crystal  space group  system  method  IP [eV]
(31-1)-oriented monoclinic BiY2Li3Se6 surface  C2/m, No. 12  from the bulk band edges  ML-hybrid DFT (HSE06)  5.52